ML-DFT (PBEsol) gives TiCr3Ge2N2 (space group P3m1) a shear modulus of 100 GPa.
ML-r2SCAN+rVV10 predicts that rhombohedral GeAs4Se4 (space group R-3m, #166) has a shear modulus of 28.8 GPa.
ML-r2SCAN meta-GGA predicts that Ir2Cu3Zn3 (space group Pmmm) has a shear modulus of 67 GPa.
ML-r2SCAN meta-GGA gives CsK2Sc(PO4)2 (space group P-3m1) a shear modulus of 40.1 GPa.
ML-r2SCAN meta-GGA predicts that PdAu4Sn (space group C2/m) has a shear modulus of 20.3 GPa.
ML-r2SCAN meta-GGA gives DyTlCo2C4O7 (space group I-4) a shear modulus of 11.2 GPa.
ML-r2SCAN meta-GGA gives orthorhombic RaTiFe2O5 (space group Cmmm, #65) a shear modulus of 59 GPa.
ML-r2SCAN+rVV10 gives BaZn2S3 (space group P21/m) a shear modulus of 25.6 GPa.
ML-r2SCAN meta-GGA gives BaIn2SiSe6 (space group P1) a shear modulus of 13.2 GPa.
ML-r2SCAN+rVV10 predicts that Bi3Te4 (space group C2/m) has a shear modulus of 10.6 GPa.
ML-r2SCAN+U predicts that rhombohedral Ba4PaIr3O12 (space group R-3m, #166) has a shear modulus of 47.8 GPa.
ML-r2SCAN meta-GGA gives tetragonal Sc4SiO2N (space group I4/mmm, #139) a shear modulus of 98 GPa.
ML-r2SCAN+rVV10 predicts that orthorhombic KCuTe3Se (space group P212121, #19) has a shear modulus of 11.8 GPa.
ML-r2SCAN+rVV10 gives C12H14Cl4BaF2N2 (space group P21/c) a shear modulus of 6.4 GPa.
ML-r2SCAN+rVV10 gives monoclinic ZnGa2SnN4 (space group Pc, #7) a shear modulus of 90 GPa.
ML-r2SCAN meta-GGA predicts that orthorhombic SrNb2O6 (space group Pbcn, #60) has a shear modulus of 49 GPa.
ML-r2SCAN meta-GGA gives ScTa3Fe8 (space group P3m1) a shear modulus of 98 GPa.
ML-r2SCAN meta-GGA predicts that hexagonal Zr10Al3In2 (space group P63/mmc, #194) has a shear modulus of 59 GPa.
ML-HSE06 hybrid DFT predicts that rhombohedral MgMnW2O6 (space group R3, #146) has a shear modulus of 67 GPa.
ML-r2SCAN+rVV10 predicts that NaLuHg2Cd4Te8 (space group P-3m1) has a shear modulus of 12.9 GPa.
ML-r2SCAN meta-GGA gives triclinic LuIn17Al6O36 (space group P1, #1) a shear modulus of 73 GPa.
ML-r2SCAN meta-GGA gives BaThIr2 (space group Amm2) a shear modulus of 23.4 GPa.
ML-r2SCAN meta-GGA gives monoclinic Y3In3As3PtO2 (space group C2, #5) a shear modulus of 33.7 GPa.
ML-r2SCAN meta-GGA gives Mg4PoSe3 (space group C2/m) a shear modulus of 37.1 GPa.